Estimates for ideal, clean interfaces

With estimated r2SCAN+rVV10, we obtain for WC-type ZrTe (10$\bar{1}$1) grown on TiO$_{2}$ (100) [P4$_{2}$/mnm] (remark: this method failed a lab check: work of separation) a work of separation of 1.7 J/m².
Calculations on Pd (001) on a CoSi (001) (FeSi type) substrate with estimated r2SCAN+rVV10 (remark: this method has passed no lab check, and failed one on pairs that react) yield a work of separation of 3.9 J/m².